Machine-learning estimates for materials that may not exist

Calculations on a-ZrO₂ covered by crystalline Ru₃Ir with ML-r2SCAN (remark: a learned potential made the glass; this method failed a lab check) yield an effective work function of 4.7 eV.
Calculations on the amorphous SiO₂/HfO₂ interface modified by an oxide layer of 75 at.% Sc and 25 at.% Sn on a cation basis with ML-r2SCAN (remark: a learned potential made the glass; this method failed a lab check; the HfO2 is largely crystalline) yield a threshold voltage shift of -0.15 V.
With ML-r2SCAN+rVV10, we obtain for amorphous silicon aluminum strontium oxide (Al/(Si+Al+Sr) = 0.2, Sr/(Si+Al+Sr) = 0.17) (remark: a learned potential made the glass) a formation energy relative to the pure elements of -3.1 eV per atom.
Calculations on Im-3 IrSb3(110) on Pnma SnSe(100) with ML-r2SCAN+rVV10 with HSE06 band edges yield a valence-band edge of IrSb₃ above that of SnSe of 0.7 eV.
With ML-r2SCAN+rVV10 with HSE06 band edges, we obtain for RbLaS₂ (0001) with an In (101) overlayer (remark: this method failed a lab check) an n-SBH of 2.9 eV.
Calculations on Ba₂Al₁₅AgSn₇Pd₆ [Pm] with ML-r2SCAN yield an unscreened plasma frequency of 3.3 eV.
Calculations on O-site Al (Al_O) in Na₂MgGeO₄ [I4̄] with ML-DD-RSH-CAM (remark: further charges may be stable) yield a charge-state transition level (+/0) referenced to the VBM of 5.6 eV.
With ML-r2SCAN, we obtain for the (101̄4) facet of Ba₂SrLa₆Ru₃ [R3̄m] a work function Φ of 2.4 eV.
With ML-r2SCAN, we obtain for Pb3ZrO5 [P4/nmm] a mh* of 1.4 m₀.
Calculations on amorphous Co-B-Fe-P (27 at.% B, 9 at.% Fe and 8 at.% P, balance Co) with ML-r2SCAN (remark: a learned potential made the glass) yield a formation energy relative to the pure elements of -0.1 eV per atom.
With ML-r2SCAN, we obtain for Ni and Ti on each other's sites in TiNi3 [I4/mmm] (charge: 0) a total energy change on exchanging the positions of two nearby atoms of 2.0 eV.
With ML-r2SCAN, we obtain for the (111) facet of ZrVB₃ [Cmcm] a work function Φ of 4.1 eV.
With ML-r2SCAN with HSE06 band edges, we obtain for a Cu₂Sb/ZnTe (001) Schottky junction (remark: this method failed a lab check) an n-SBH of 1.3 eV.
With ML-r2SCAN+rVV10, we obtain for Pm-3m NbRh3(111) on P-3m1 HfS2(0001), fit 2 (remark: this method failed a lab check) a work of separation per unit area of 1.6 J/m^2.
Calculations on amorphous B71Ti16Zr8Si5 oxynitride with 42% N with ML-r2SCAN+rVV10 (remark: a learned potential made the glass) yield a formation energy relative to the pure elements of -2.0 eV per atom.
Calculations on RbTaO₃ [P1̄] with ML-r2SCAN yield an average electron effective mass of 3 m₀.
Calculations on the (10-1) surface of Mg2Zn4In3P3N12 [C2/m] with ML-r2SCAN yield a surface energy of 1.3 J/m^2.
Calculations on CsKTiO3 [Cmcm] with ML-r2SCAN yield a static k value of 11.
With ML-r2SCAN+D3, we obtain for amorphous As-S-Ga-Ge (31 at.% S, 16 at.% Ga and 11 at.% Ge, balance As) (remark: a learned potential made the glass) a predicted band gap Eg excluding band-tail states of 1.6 eV.
Calculations on dilute-limit Mn incorporation in Ir [Fm3̄m] with ML-r2SCAN yield an impurity solution energy relative to its pure element of -0.9 eV.
With ML-DD-RSH-CAM, we obtain for P on Si's site in Cu2SiS3 [Cc] (remark: further charges may be stable) a charge-state transition level (0/−) referenced to the VBM of 1.5 eV.
With ML-r2SCAN with HSE06's shift, we obtain for amorphous La58Si34Hf8 oxide (remark: a learned potential made the glass; this method failed a lab check) a predicted Tauc band gap of 5.8 eV.
Calculations on InP (110) covered by cubic ZnS (110) with ML-r2SCAN+rVV10 with HSE06 band edges yield a valence-band edge of ZnS above that of InP of -0.9 eV.
With ML-r2SCAN+rVV10, we obtain for the (103) facet of Pd₃Zn₂ [P4/mmm] a surface energy of 1.8 J/m^2.